These calculated values have been blurred a little, so none is exact

| Crystal | System | Method | Remark | Result |
|---|---|---|---|---|
| monoclinic ZrO2 | N atom occupying an O site next to Ta at a Zr site | approximate HSE06 | N_O–Ta_Zr(+8) may not be converged; N_O–Ta_Zr(+6) may not be converged | transition level above valence band (+8/+6) 0.11 eV |
| cubic BN | nearest-neighbour configuration of S at a site normally held by N and H at an interstitial site | approximate HSE06 | S_N–H_i(+2) is lower with its parts further apart | binding energy of the complex formed via S_N(+1) + H_i(+1) → S_N–H_i(+2) -0.89 eV |